None of the values below was calculated or measured; each is a machine-learned estimate of what the named method would yield. Some random noise has been added.

Surrogate HSE | the defect in diamond cubic elemental silicon made by adding the Zn_i defect to a dopant-vacancy complex of composition As3V (remark: all defects neutral) | interstitial-to-cluster binding energy | 4.6 eV
The pairing energy (neutral pair from neutral constituents, positive if bound) obtained with surrogate HSE for ruthenium at a substitutional site complexed with a palladium interstitial defect (Ru_{Si}–Pd_{i}) in diamond cubic Si (Fd-3m, No. 227) is about 1.3 eV.
For a pair made of a Ta-for-Si substitution and interstitial Ta in zinc-blende SiGe (F-43m, ordered alloy structure), surrogate HSE gives the binding energy (positive if they attract) (between neutral defects) as about 1.82 eV.
Modelling the vacancy-centred Te2In2V cluster in silicon-I with surrogate HSE, one finds that the total binding energy (neutral cluster relative to all its separate neutral parts, positive if bound) is 8.5 eV.
For the E_bind for neutral defects (> 0 is attractive) for substitutional vanadium on the Ge site adjacent to substitutional Mg on the Si site in zinc-blende Si0.5Ge0.5 (atomically ordered alloy), the surrogate HSE value is 1.7 eV.
Surrogate HSE puts the stepwise interstitial binding energy for carbon at an interstitial site added to a vacancy decorated with four C on adjacent substitutional sites in germanium (Ge) (remark: all defects neutral) at 3.7 eV.
Using surrogate HSE, we find that the binding energy Eb (energy released on pairing) for neutral pair from neutral constituents for the iron-hydrogen pair (Fe_i–H_Si) in Si is 2.6 eV.
If you need the total binding energy (neutral cluster relative to all its separate neutral parts, positive if bound) for the In2C2V complex in diamond-cubic Ge (Fd3̄m), surrogate HSE gives 2.07 eV.
